Estimated by a model fitted to DFT

ML-r²SCAN+rVV10 predicts that a cubic Cs2PbCl6(100)/rhombohedral LaAlO3(01-12) junction has a work of separation per unit area of 0.65 J/m^2.